Output of a DFT surrogate for known or invented materials

We ran ML-r²SCAN on Ir1 O1 Sc6 Zn1 (F-43m, #216) and found that its intraband plasma frequency is 1.28 eV.
We ran ML-r2SCAN+rVV10 on La2Zr2O7 (110) (Fd-3m)/SrBr2 (001) (P4/n), lattice match 2 (remark: this method failed a lab check) and found that its work of separation (WoS) is 0.57 J m-2.